Estimated by a model fitted to DFT

compound; method; work of separation W_sep [J m⁻²]
trigonal La₂O₂S(0001) grown on rhombohedral La₂GeI₂(0001); ML-estimated r2SCAN+rVV10; 0.24